Approximate values: calculated results with some random noise added.

Based on approximate hybrid DFT (HSE06), the association energy for C_Ge^0 + S_Ge^0 -> (C_Ge-S_Ge)^0 (> 0 is attractive) for S_Ge–C_Ge in alpha-germanium is estimated at about 0.5 eV.
The predicted association energy for W_Hf^- + O_i^2- + e⁻ -> (W_Hf-O_i)^4- (> 0 is attractive) for O_i–W_Hf in m-hafnia (remark: the host may rearrange around W_Hf–O_i(-4)), using approximate hybrid DFT (HSE06), is about 0.06 eV.
When C_Ga–C_Ga in wurtzite gallium(III) nitride (P63mc, No. 186) is treated with approximate DFT (r2SCAN), the association energy for C_Ga^+ + C_Ga^2+ -> (C_Ga-C_Ga)^3+ (> 0 is attractive) is about 0.74 eV.
With exchange and correlation described by approximate hybrid DFT (HSE06), the association energy for EF = Ev + Eg/2 (> 0 is attractive) for Y_Al–Hf_Al in wurtzite aluminum nitride is about -0.5 eV.
The approximate DFT (r2SCAN) value of the association energy for Al_Hf^- + V_O^0 -> (Al_Hf-V_O)^- (> 0 is attractive) for V_O–Al_Hf in ferroelectric orthorhombic hafnia is 0.80 eV.
According to approximate hybrid DFT (HSE06), the association energy for p-type limit, EF = Ev (> 0 is attractive) for Sn_In–Mg_In in ZB indium(III) phosphide equals 0.49 eV.
Approximate PBE0 association energy for Hf_Al^- + H_i^- -> (Hf_Al-H_i)^2- (> 0 is attractive) for H_i–Hf_Al in sapphire (aluminum oxide): about 0.81 eV.
The approximate DFT (r2SCAN) prediction for the association energy for Si_Hf^2- + O_i^2- -> (Si_Hf-O_i)^4- (> 0 is attractive) of O_i–Si_Hf in HZO (HfZrO4) (Pc, No. 7, chemically ordered alloy) (remark: some electrons of Si_Hf–O_i(-4) may be the host's own; Si_Hf–O_i(-4) may not be converged; some electrons of Si_Hf(-2) may be the host's own) is 0.4 eV.
Modelling Ca on Ga's site next to a vacancy of N in wurtzite GaN (P63mc) with approximate hybrid DFT (HSE06), one finds that the association energy for n-type limit, EF = Ec (> 0 is attractive) is 1.03 eV.
